Surrogate-model predictions

Formula	Theory	Remark	W_sep [J m-2]
Sc5Si3(10-10) (P63/mcm)/NbSe3(001) (P21/m) stack	surrogate r²SCAN+rVV10	-	2.51
Ti2GaN(10-11) (P63/mmc)/NaI(100) (Fm-3m) stack	surrogate r²SCAN+rVV10	this method failed a lab check: work of separation	0.53
Cmcm Hf3AlN(001) on Pm-3m BaZrO3(100)	surrogate r²SCAN+rVV10	this method failed a lab check: work of separation	2.15
Ti2O3(11-20) (R-3c)/PbCl2(100) (Pnma) stack	surrogate r²SCAN+rVV10	this method failed a lab check: work of separation	0.65
Mo3Si(110) (Pm-3n)/Nb(110) (Im-3m) stack	surrogate r²SCAN+rVV10	-	4.74
MnIr(112) (P4/mmm)/Bi2Te3(0001) (R-3m) stack	surrogate r²SCAN+rVV10	this method failed a lab check: work of separation	1.61
P6322 Ni3N(0001) on Fm-3m BaF2(111)	surrogate r²SCAN+rVV10	this method failed a lab check: work of separation	0.75
ScAl3(100) (Pm-3m)/SiS2(110) (Ibam) stack	surrogate r²SCAN+rVV10	this method failed a lab check: work of separation	0.47
V3Si(111) (Pm-3n)/Y3Ge5(010) (Fdd2) stack	surrogate r²SCAN+rVV10	-	3.16
IrGe4(0001) (P3121)/Cu3Sn(021) (Pmmn) stack	surrogate r²SCAN+rVV10	-	1.99
Pm-3m BaZrO3(110) on P4/nmm AcOCl(001)	surrogate r²SCAN+rVV10	-	1.1
Ta2Ni(110) (I4/mcm)/B13C2(01-12) (R-3m) stack	surrogate r²SCAN+rVV10	-	5.61
P63/mmc Mg(10-10) on P63/mmc CrSb(0001)	surrogate r²SCAN+rVV10	-	1.62
PbBi2S4(001) (Pnma)/CdS(110) (F-43m) stack	surrogate r²SCAN+rVV10	-	0.47
Y2C(0001) (R-3m)/NbGa3(001) (I4/mmm) stack	surrogate r²SCAN+rVV10	-	2.77
NdMg2(110) (Fd-3m)/IrSi(010) (Pnma) stack	surrogate r²SCAN+rVV10	-	3.27